LaY2Ni (F-43m) / ML-DFT-r2SCAN / plasma frequency: 2.38 eV
La2Rh4AlP3 (P-4m2) / ML-DFT-r2SCAN / plasma frequency: 3.38 eV
YZn4Ir3 (P4/mmm) / ML-DFT-r2SCAN / plasma frequency: 4.20 eV
AuAlSi2 (P21/m) / ML-DFT-r2SCAN / plasma frequency: 3.44 eV
Y5GeP4 (I4/m) / ML-r²SCAN, from the Fermi surface / mean plasma frequency: 2.92 eV
Sr2IrSb8 (P4/mmm) / ML-DFT-r2SCAN / plasma frequency: 3.50 eV
LaScAg (P4/nmm) / ML-DFT-r2SCAN / plasma frequency: 3.26 eV
V3Te (Pm-3n) / ML-r²SCAN, from the Fermi surface / mean plasma frequency: 3.68 eV
PdAu6Cd (I4/mmm) / ML-DFT-r2SCAN / plasma frequency: 7.23 eV
Ba2AgZr2Ga (Ibam) / ML-DFT-r2SCAN / plasma frequency: 2.03 eV
La2NdZnGe6Rh (R3m) / ML-DFT-r2SCAN / plasma frequency: 3.28 eV
Nb2Cu15Te6S9 (R3) / ML-DFT-r2SCAN / plasma frequency: 1.33 eV